Estimates for ideal, clean interfaces

ML-r2SCAN+rVV10 run on P6/mmm ThIr5(0001) on I4/mmm Pt2Si(101) finished: work of separation = 3.7 J/m²
ML-r2SCAN+rVV10 run on Pm-3m NbRh3(110) on top of P4mm BaTiO3(110) (remark: this method failed a lab check: work of separation) finished: work of separation = 2.3 J/m²
ML-r2SCAN+rVV10 run on P-43m Cu3TaSe4(100) on top of F-43m ZnS(100) finished: work of separation = 0.8 J/m²
ML-r2SCAN+rVV10 run on Ce(111) deposited on TiSi2(010) (C49 structure) (remark: this method has passed no lab check, and failed one on pairs that react) finished: work of separation = 2.8 J/m²